Estimates, from a fitted model

Columns: ML-estimated lattice constant a [Å]; ML-estimated linear coefficient of thermal expansion [10⁻⁶/K]; ML-estimated total thermal conductivity [W/(m K)]; ML-estimated characteristic Debye temperature [K]; ML-estimated heat of formation [eV/atom]
Ta5P4Pd4 [I4/m] | 8.88 9.9 6.8 301 -0.71
SrZnCuP2 [P-3m1] | 4.067 13.6 2.86 342 -0.72
Sm0.4Ba0.6Cu2Ge2 [I4/mmm] | 4.470 16.5 30.0 314 -0.44
RbEuF3 [Pm-3m] | 4.808 20.5 1.98 256 -3.59
CdHg3C6S6O6Cl2 [R3c] | 11.92 21.3 0.89 160 -0.58
Sm0.7Nd0.3NiBi [F-43m] | 6.74 12.9 2.16 250 -0.79
Ba2CuOsO6 [Fm-3m] | 7.27 11.9 1.93 306 -2.00
YMnCo4 [F-43m] | 6.97 11.0 13.2 341 -0.19
Co0.09Zn0.91Fe2O4 [Fd-3m] | 8.52 8.1 7.2 539 -1.75
CPd2PrSi2 [P4/mmm] | 4.136 10.6 11.1 341 -0.66
Tb2CrS7Sb [Fd-3m] | 9.91 11.7 0.98 283 -1.38
WV6H30N6O24 [R-3] | 8.99 20.5 1.47 342 -1.22
CaHgSn [P6_3/mmc] | 4.897 19.5 1.72 211 -0.52
Na2Zn3SiP4 [I4/mmm] | 4.407 16.7 2.87 348 -0.48
Ba2YbPO6 [Fm-3m] | 8.66 9.4 3.57 410 -3.37
TlBr9C3 [P42/n] | 10.75 34.7 0.82 113 -0.10
Cs3Sc2F9 [R-3c] | 6.86 24.4 1.46 235 -3.77
DyInFe [P-62m] | 7.05 13.7 6.3 248 -0.33
Yb2In8Ir [P4/mmm] | 4.615 16.5 30.8 193 -0.44
MnAl5CoCuPdRh [Pm-3m] | 3.812 12.8 17.7 421 -0.58
KW3Br3Cl4 [P31c] | 10.55 28.3 0.98 122 -1.04
CsBeAs [P4/nmm] | 4.231 19.5 3.74 243 -0.48
Tb4TlCo [F-43m] | 12.35 12.7 0.87 188 -0.34
HgSeN5 [P4/mmm] | 7.35 25.4 1.65 172 0.60
AlGaCu [P4/nmm] | 4.395 17.8 89 362 -0.16
Hf3V3O [Fd-3m] | 11.07 8.1 2.95 292 -0.87
In2Rh3O2 [R-3m] | 5.054 10.5 18.9 328 -0.95
BaMnSF [P4/nmm] | 4.153 15.9 3.14 287 -2.47
CrRe [P6_3/mmc] | 3.015 7.7 28.7 403 0.04
Tb2AlSi2 [P4/mbm] | 6.77 11.6 17.7 382 -0.77
HoGePt4 [P6/mmm] | 5.952 9.6 10.1 245 -0.81
Mg0.1Cu0.4Zn0.45Ba0.05Fe2O4 [Fd-3m] | 9.10 8.6 5.1 516 -1.70